Estimates, from a fitted model

Columns: ML-estimated stiffness coefficient C11 [GPa]; ML-estimated enthalpy of formation [eV/atom]; ML-estimated highest Γ-point phonon frequency [meV]; ML-estimated total thermal conductivity [W/(m K)]; ML-estimated elastic modulus [GPa]
CeTa2, 130 -0.03 26 10.6 74
AlLi2 (Fd-3m), 54 -0.13 50 37.1 46
CoF2.4H0.6, 103 -2.1 190 2.36 74
Cd2.41Mg0.0144Ga0.3456O4, 168 -1.2 86 3.38 90
CsCdH3, 32.9 -0.15 160 1.48 27
ZnCl, 36.8 -1.2 40 2.77 25
TiC0.455S0.455, 342 -1.3 75 28.6 310
Yb5V3P2O20, 258 -3.2 130 3.71 170
Fe0.49Mn0.51, 188 -0.03 32 27.4 210
Mg0.98Cu0.02O2H2, 155 -1.9 510 14.1 90
S0.008Al0.792Co6.32W0.88, 282 -0.09 39 20.5 270
Cu0.99Au0.01, 170 -0.01 31 370 130
Co0.9Rh0.1Si2, 254 -0.36 47 51 200
Ti1.11Fe1.89, 246 -0.27 43 17.3 200
TlCd0.92Ca0.08F3, 92 -2.2 53 0.99 52
Cr3H6KO14Se2, 140 -1.5 260 2.53 90
KCaF3, 111 -3.7 47 4.44 70
Ti0.876Fe1.914Mo0.2016B0.0084 (P63/mmc), 286 -0.23 48 10.4 230
AsF3, 16.2 -2.2 85 1.29 17
Ni1.29Rh0.71P, 295 -0.63 55 15.7 200
K10Te2Pt3Cl30, 22.9 -1.4 43 0.60 19
LuSiB2Co2, 334 -0.62 93 18.3 280
Al0.76Sc0.24N, 317 -1.7 98 11.0 250
Zr0.95Ge0.05W2O8, 141 -2.6 130 3.91 80
Mo5SbB2, 396 -0.26 71 21.6 300
Cu0.96Zn0.04O, 222 -0.8 72 4.97 100
Fe2.925Ca0.081Sb0.0276V0.0414Al1.9Si3O12, 308 -2.7 130 4.34 240
Mo3Sb1.2Te5.8, 109 -0.30 34 3.51 65
BaV0.15S0.85, 73 -2.0 30 1.38 55
Co3Se7, 155 -0.39 34 5.3 130
NiPd2 (P63/mmc), 252 -0.04 31 83 160
W5SiNb2, 457 -0.17 47 17.6 350